Surrogate-model predictions for known or invented materials

Pb<sub>4</sub>HfO<sub>6</sub> in Cc by ML-DFT-r2SCAN => largest thin-film piezoelectric coefficient e<sub>31</sub>,f 0.72 C/m2
Ta<sub>2</sub>Ti<sub>2</sub>Fe<sub>2</sub>Co<sub>3</sub>Ge<sub>5</sub> in P6<sub>3</sub>/mcm by ML-DFT-r2SCAN => unscreened plasma energy of the conduction electrons 1.71 eV
Ta<sub>2</sub>RuGa<sub>3</sub> in P6<sub>3</sub>/mmc by ML-DFT-r2SCAN => ε<sub>2</sub> at 633 nm 20.1
Zn<sub>2</sub>MnGa in F-43m by ML-DFT-r2SCAN => spin polarization ratio at the Fermi level -20 %